According to ML-r²SCAN+rVV10 with HSE06 band edges, a Ti₂AlC (0001) (P6₃/mmc) contact on BN (110) (F4̄3m) (remark: this method failed a lab check) has a φ_Bp of 2.79 eV.
At the ML-r²SCAN+rVV10 with HSE06 band edges level, a PdCoO₂ (011̄2) (R3̄m) contact on Sr₂Ta₂O₇ (010) (Cmcm) (remark: this method failed a lab check) shows a φ_Bp of 3.51 eV.
At the ML-r²SCAN+rVV10 with HSE06 band edges level, a Zr (101̄1) (P6₃/mmc) contact on BaNiO₃ (101̄0) (P6₃/mmc) (remark: this method failed a lab check) shows a φ_Bp of 2.70 eV.
At the ML-r²SCAN+rVV10 with HSE06 band edges level, a TmTl (110) (Pm3̄m) contact on Si₃N₄ (0001) (P6₃/m) (remark: this method failed a lab check; 4f levels left out) shows a φ_Bp of 2.15 eV.
At the ML-r²SCAN+rVV10 with HSE06 band edges level, Cmcm Y3Ge4(001) on Fm-3m Li3Sb(100) (remark: this method failed a lab check) shows a φ_Bp of 0.21 eV.
At the ML-r²SCAN+rVV10 with HSE06 band edges level, Fm-3m Au(100) on I4/mmm Na4OI2(001) (remark: this method failed a lab check) shows a φ_Bp of 1.74 eV.
According to ML-r²SCAN+rVV10 with HSE06 band edges, P42/mnm RuO2(110) on P4/nmm LaOCl(001) (remark: this method failed a lab check) has a φ_Bp of 2.28 eV.
At the ML-r²SCAN+rVV10 with HSE06 band edges level, a TiSi₂ (111) (Fddd) contact on NiBr₂ (0001) (R3̄m) (remark: this method failed a lab check) shows a φ_Bp of 2.24 eV.
At the ML-r²SCAN+rVV10 with HSE06 band edges level, a BaMoO₃ (100) (Pm3̄m) contact on SrCaGe (001) (Pnma) (remark: this method failed a lab check) shows a φ_Bp of 0.02 eV.
According to ML-r²SCAN+rVV10 with HSE06 band edges, Pm-3m ScPt(110) on Fm-3m CdF2(110) (remark: this method failed a lab check) has a φ_Bp of 5.13 eV.
According to ML-r²SCAN+rVV10 with HSE06 band edges, a Zr₂InN (0001) (P6₃/mmc) contact on Si₃Ge (210) (P4̄m2) [diamond structure (310)] (remark: this method failed a lab check) has a φ_Bp of 0.49 eV.
According to ML-r²SCAN+rVV10 with HSE06 band edges, P63/mmc La(0001) on R-3m Ba3V2O8(0001) (remark: this method failed a lab check) has a φ_Bp of 4.86 eV.